Estimated by a model fitted to DFT

Compound & Theory & Remark & Work of separation [J/m²] \\
\hline
rutile RuO$_{2}$ (110)/tetragonal TaP (103) stack & estimated r2SCAN+rVV10 & - & 1.8 \\
tetragonal Sr$_{2}$Nb$_{5}$O$_{9}$ (001)/tetragonal BaCu$_{2}$O$_{2}$ (001) stack & estimated r2SCAN+rVV10 & this method failed a lab check: work of separation & 2 \\
Pm-3n W(100) on P2/c Lu2WO6(101) & estimated r2SCAN+rVV10 & this method failed a lab check: work of separation & 2.6 \\
orthorhombic PtSi (100)/orthorhombic MgB$_{7}$ (001) stack & estimated r2SCAN+rVV10 & this method failed a lab check: work of separation & 3.5 \\